Estimated by a model fitted to DFT

The Nb_La-H_i pair in hexagonal La2O3 was studied in ML-estimated HSE06, where its charge-conserving binding energy for Nb_La(+1) + H_i(-1) → Nb_La–H_i(0) equals 0.64 eV.

The F_Sb substitutional defect in the first coordination shell of one C atom in place of a host Sb atom in zinc-blende GaSb in F-43m was studied in ML-estimated HSE06, where its binding energy (attraction positive) for C_Sb(-1) + F_Sb(+1) → C_Sb–F_Sb(0) equals 0.36 eV.